Properties predicted by machine learning for possibly hypothetical materials.

Zn<sub>0.75</sub>Cd<sub>0.1875</sub>Mg<sub>0.0625</sub>S<sub>0.125</sub>Se<sub>0.875</sub>–aluminum arsenide heterointerface, (001) orientation, at the in-plane lattice constant of GaAs by ML-HSE06 + SOC (remark: this method failed a lab check) → conduction band offset (AlAs relative to Zn<sub>0.75</sub>Cd<sub>0.1875</sub>Mg<sub>0.0625</sub>S<sub>0.125</sub>Se<sub>0.875</sub>) 0.3 eV
Ga<sub>0.5</sub>In<sub>0.5</sub>Sb–Ga<sub>0.0625</sub>Al<sub>0.9375</sub>Sb heterointerface, (001) orientation, at the in-plane lattice constant of Al<sub>0.125</sub>Ga<sub>0.875</sub>As by ML-HSE06 + SOC (remark: this method failed a lab check) → conduction band offset (Al<sub>0.9375</sub>Ga<sub>0.0625</sub>Sb relative to In<sub>0.5</sub>Ga<sub>0.5</sub>Sb) 0.1 eV
AlP<sub>0.4375</sub>As<sub>0.5625</sub>–Ga<sub>0.75</sub>In<sub>0.25</sub>As heterointerface, (001) orientation, at the in-plane lattice constant of InP by ML-HSE06 + SOC (remark: this method failed a lab check) → conduction band offset (In<sub>0.25</sub>Ga<sub>0.75</sub>As relative to AlAs<sub>0.5625</sub>P<sub>0.4375</sub>) -0.3 eV
Ga<sub>0.375</sub>Al<sub>0.625</sub>As–Zn<sub>0.125</sub>Cd<sub>0.25</sub>Mg<sub>0.625</sub>S heterointerface, (110) orientation, at the in-plane lattice constant of Sn by ML-HSE06 + SOC (remark: this method failed a lab check) → conduction band offset (Zn<sub>0.125</sub>Cd<sub>0.25</sub>Mg<sub>0.625</sub>S relative to Al<sub>0.625</sub>Ga<sub>0.375</sub>As) -0.2 eV
Ge<sub>0.4375</sub>Si<sub>0.5625</sub>–Ge<sub>0.0625</sub>Si<sub>0.9375</sub> heterointerface, (001) orientation, at the in-plane lattice constant of GaAs<sub>0.375</sub>P<sub>0.625</sub> by ML-HSE06 + SOC (remark: this method failed a lab check) → conduction band offset (Si<sub>0.9375</sub>Ge<sub>0.0625</sub> relative to Si<sub>0.5625</sub>Ge<sub>0.4375</sub>) -0.3 eV
Al0.125Ga0.875As0.5625Sb0.4375/In0.625Al0.375As on InP(001) by ML-HSE06 + SOC (remark: this method failed a lab check) → conduction band offset (In<sub>0.625</sub>Al<sub>0.375</sub>As relative to Al<sub>0.125</sub>Ga<sub>0.875</sub>As<sub>0.5625</sub>Sb<sub>0.4375</sub>) -0.2 eV
GaAs/Al0.6875Ga0.3125As0.75Sb0.25 on MgS(001) by ML-HSE06 + SOC (remark: this method failed a lab check) → conduction band offset (Al<sub>0.6875</sub>Ga<sub>0.3125</sub>As<sub>0.75</sub>Sb<sub>0.25</sub> relative to GaAs) 0.1 eV
Ga<sub>0.3125</sub>In<sub>0.6875</sub>As–Al<sub>0.75</sub>Ga<sub>0.25</sub>As<sub>0.375</sub>Sb<sub>0.625</sub> heterointerface, (001) orientation, at the in-plane lattice constant of GaAs by ML-HSE06 + SOC (remark: this method failed a lab check) → conduction band offset (Al<sub>0.75</sub>Ga<sub>0.25</sub>As<sub>0.375</sub>Sb<sub>0.625</sub> relative to In<sub>0.6875</sub>Ga<sub>0.3125</sub>As) 0.6 eV
Mg0.375Cd0.0625Zn0.5625O/In0.1875Al0.3125Ga0.5N on In0.3125Al0.25Ga0.4375N(10−10) by ML-HSE06 + SOC (remark: this method failed a lab check) → conduction band offset (In<sub>0.1875</sub>Al<sub>0.3125</sub>Ga<sub>0.5</sub>N relative to Mg<sub>0.375</sub>Cd<sub>0.0625</sub>Zn<sub>0.5625</sub>O) -0.1 eV
Ge<sub>0.9375</sub>Si<sub>0.0625</sub>–Ge<sub>0.5</sub>Si<sub>0.5</sub> heterointerface, (001) orientation, at the in-plane lattice constant of In<sub>0.75</sub>Al<sub>0.25</sub>As by ML-HSE06 + SOC (remark: this method failed a lab check) → conduction band offset (Si<sub>0.5</sub>Ge<sub>0.5</sub> relative to Si<sub>0.0625</sub>Ge<sub>0.9375</sub>) -0.1 eV
Cd<sub>0.4375</sub>Mg<sub>0.5625</sub>S–ZnTe<sub>0.1875</sub>S<sub>0.8125</sub> heterointerface, (001) orientation, at the in-plane lattice constant of GaAs by ML-HSE06 + SOC (remark: this method failed a lab check) → conduction band offset (ZnS<sub>0.8125</sub>Te<sub>0.1875</sub> relative to Mg<sub>0.5625</sub>Cd<sub>0.4375</sub>S) 0.2 eV
Ga<sub>0.4375</sub>In<sub>0.5625</sub>As–Hg<sub>0.25</sub>Mg<sub>0.75</sub>S<sub>0.75</sub>Te<sub>0.25</sub> heterointerface, (001) orientation, at the in-plane lattice constant of GaAs by ML-HSE06 + SOC (remark: this method failed a lab check) → conduction band offset (Hg<sub>0.25</sub>Mg<sub>0.75</sub>S<sub>0.75</sub>Te<sub>0.25</sub> relative to In<sub>0.5625</sub>Ga<sub>0.4375</sub>As) 0.3 eV